Within ML-r²SCAN, AlIrPd5PtRh12 in C2/m is found to have a density of states at the Fermi level of 1.28 per eV per atom.